1L arsenene in contact with Cd(0001) / ML-r2SCAN+rVV10 with HSE06 band edges (remark: this method failed a lab check) / barrier height ΦBn: 0.5 eV
monoclinic LaFeGeO₅ (C2/c, monoclinic) / ML-r²SCAN / predicted E_gap: 1.8 eV